Read every value below as a machine-learned estimate of what the stated method would give, not as a calculation or measurement. Some random noise has been added.

We consider the CoAl(110)/baddeleyite-type ZrO2(-111) stack with N at 0.29 monolayer coverage between the layers (remark: not checked against measurements), for which the ML-predicted r2SCAN film-substrate work of separation (including relaxation, with the impurity remaining on the surface where it is more stable) is 1.0 J/m².
With the ML-predicted r2SCAN functional, the impurity-modified work of separation for a film of Ru(0001) on CaF2(111) with 9.0 atoms of F per square nanometre at the interface (remark: not checked against measurements) works out to 0.62 J/m².
With ML-predicted r2SCAN, the work of separation (relaxed separated slabs minus the joined interface, per unit area, with the impurity on its preferred side) for the Zn(0001)/corundum-type Al2O3(0001) junction incorporating Cl impurities at 8.9e14 cm⁻² (remark: not checked against measurements) is about 0.6 J/m².
For the TiN(001)-on-corundum-type Al2O3(0001) interface carrying C at 9.2 atoms per nm² (remark: this method failed a lab check: a work of adhesion's change between two substrates), the work of separation after relaxation at the ML-predicted r²SCAN+rVV10 level of theory is 0.9 J/m².
